Formula & Symmetry & Case & Theory & Remark & Result \\
\hline
Bi1 C4 Hf4 Zn3 Zr4 & P63/mmc & - & ML-r2SCAN & - & states at the Fermi level 0.40 per eV per atom \\
BaSrNa2O2F2 & P4mm & - & ML-r2SCAN & - & electronic polarisability 12 Å³ per formula unit \\
Bi3 Na3 S7 Y1 & Ama2 & - & ML-r2SCAN & - & interband ε2 (0.5 eV) 3.5 \\
Ca1 Eu1 Pd4 Pt6 & P2/m & - & ML-r2SCAN & - & formation energy with spin-orbit coupling -0.6 eV/atom \\
As1 B1 Ba3 O3 & P63/mmc & - & ML-r2SCAN shifted to the HSE06 gap & - & refractive index at 589 nm (across c) 2.4 \\
As2 C2 Hf3 Ti1 & P3m1 & - & ML-r2SCAN & - & mean interband ε2 from 800 to 2500 nm 16 \\
Ba1 O8 W2 Zn1 & P-3m1 & (10-10)-oriented surface & ML-r2SCAN & - & filled surface states above valence top 0.6 eV \\
a-C5N16Si79 (ρ = 2.424 g/cm³) & - & - & ML-r2SCAN+rVV10 & a learned potential made the glass & mean bond length 2.18 Å \\